Estimated by a model fitted to DFT

* zinc-blende ZnS, complex of Ga in place of one S atom and an extra, interstitial F atom: surrogate HSE06 binding energy of the neutral pair 1.73 eV
* rock-salt MgO, nearest-neighbour pair of the Ti-on-Mg substitution and one Zr atom in place of a host Mg atom: estimated HSE06 energy lowering upon pairing, Ti_Mg(+1) + Zr_Mg(+2) → Ti_Mg–Zr_Mg(+3) -0.72 eV
* ZB InP, interstitial O and Mg substituting for In on neighbouring sites: surrogate HSE06 complex binding energy with E_F at mid-gap 0.32 eV
* wurtzite AlN, Li_i interstitial beside an Y atom occupying an Al site: ML-estimated HSE06 association energy for Y_Al(0) + Li_i(-1) → Y_Al–Li_i(-1) 0.78 eV
* molybdenite (MoS2) [P63/mmc], interstitial Ni next to interstitial O: ML-estimated HSE06 neutral binding energy 0.18 eV
* bixbyite In2O3, La_In-Nb_In pair: estimated HSE06 binding energy of the neutral pair 0.2 eV
* ZnTe [F-43m], Si on Zn's site next to Ti on Zn's site: estimated HSE06 pair binding energy for a Fermi level at the conduction band's bottom 0.11 eV
* c-Si, Zn substituting for Si paired with one Na atom in place of a host Si atom at nearest-neighbour distance: ML-predicted HSE06 complex binding energy with E_F at the conduction band's bottom 0.67 eV
* antiferrodistortive SrTiO3, Lu_Ti-Li_i complex: ML-HSE06 fixed-charge binding energy (q = 0) -0.12 eV
* wurtzite GaN, single N interstitial as a nearest neighbour of the Ga_i defect: ML-HSE06 binding energy (attraction positive) for Ga_i(+2) + N_i(0) → Ga_i–N_i(+2) 2.69 eV
* InGaZnO4 [P2/m], first-neighbour pair formed by Sc substituting for Ga and a vacancy left by a missing Zn atom, an ordered alloy: ML-estimated HSE06 binding energy for Sc_Ga(0) + v_Zn(-2) → Sc_Ga–v_Zn(-2) 0.11 eV
* HfZrO4 [Pc], complex of a La_Zr substitution and an extra, interstitial oxygen atom, an ordered alloy: estimated HSE06 energy gain upon La_Zr(-1) + O_i(0) → La_Zr–O_i(-1) 0.46 eV
* α-Al2O3, Cd_Al-O_i complex: estimated HSE06 charge-neutral pair binding energy 1.15 eV
* rutile SnO2, Hf on the Sn sublattice in the first coordination shell of C on the O sublattice: surrogate HSE06 association energy for C_O(+4) + Hf_Sn(0) → C_O–Hf_Sn(+4) 0.25 eV
* HfO2 [Pca21], indium replacing a hafnium atom paired with titanium on the hafnium site: estimated HSE06 binding energy (positive if they attract) (Fermi level at the host's own trapped hole's level) 0.04 eV
* beta-Si3N4 [P63/m], first-neighbour pair formed by Ba occupying one Si site and P occupying one Si site: ML-predicted HSE06 binding energy (positive if they attract) (between neutral defects) 4.38 eV
* Si2N2O [Cmc21], interstitial vanadium adjacent to substitutional yttrium on the silicon site: ML-estimated HSE06 E_b for Fermi energy at mid-gap (energy cost of separating the pair) 1.38 eV
* BN [F-43m], substitutional Be on the B site next to an extra Cl atom between lattice sites: ML-predicted HSE06 binding energy evaluated at mid-gap 1.59 eV
* β-Ga2O3, F_O-Zr_Ga pair: ML-HSE06 association energy for F_O(+1) + Zr_Ga(+1) → F_O–Zr_Ga(+2) -0.62 eV
* 4H-SiC [P63mc], Sn on Si's site next to a vacancy of Si: ML-estimated HSE06 pair binding energy at total charge 0 0.15 eV
* anatase TiO2, nearest-neighbor pair of interstitial Cr and a Si_Ti substitution: ML-HSE06 binding energy with the Fermi level at the conduction band's bottom 0.39 eV
* zinc-blende GaAs [F-43m], Mn_Ga-Si_Ga complex: ML-HSE06 binding energy (positive if they attract) (between neutral defects) 1.34 eV
* monoclinic ZrO2, Sn_Zr-Cu_i pair: ML-estimated HSE06 binding energy for E_F pinned at the host's own trapped hole's level 0.08 eV
* fluorite CaF2, nearest-neighbour pair of a single As atom replacing Ca and H at an interstitial site: surrogate HSE06 binding energy (attraction positive) for As_Ca(-1) + H_i(-1) → As_Ca–H_i(-2) 1.78 eV
* α-quartz SiO2, N_O-Fe_i complex: estimated HSE06 binding energy (positive if they attract) (Fermi level at the conduction band's bottom) 0.32 eV
* cubic Y2O3 [Ia-3], W on the Y site beside S in place of one O atom: surrogate HSE06 neutral complex dissociation energy 1 eV
* carbon [Fd-3m], vanadium at an interstitial site complexed with vanadium at an interstitial site: ML-hybrid DFT (HSE06) E_bind (vanadium_i′ + vanadium_i^{×} ⇌ (vanadium_i-vanadium_i)′, energy released on pairing) 3.43 eV
* cuprite Cu2O, Si_Cu-N_i complex: surrogate HSE06 binding energy of the complex formed via Si_Cu(+1) + N_i(0) → Si_Cu–N_i(+1) 0.83 eV
* In0.5Ga0.5As, with In and Ga in alternate (001) planes (the real alloy is mostly random), substitutional Li on the Ga site paired with substitutional Re on the Ga site at nearest-neighbour distance: ML-HSE06 binding energy (positive if they attract) (between neutral defects) 1.49 eV
* cubic Sc2O3, Ta_Sc substitution paired with a nickel atom at an interstitial site: ML-predicted HSE06 reaction energy gain for Ta_Sc(0) + Ni_i(0) → Ta_Sc–Ni_i(0) 0.73 eV
* zinc-blende SiGe [F-43m], single Sb atom replacing Si as a nearest neighbour of the H_i defect, an ordered alloy: ML-estimated HSE06 complex binding energy, Sb_Si(+1) + H_i(-1) → Sb_Si–H_i(0) 0.55 eV
* wurtzite ZnO, Ga_Zn-F_i complex: surrogate HSE06 binding energy in the neutral charge state 2.57 eV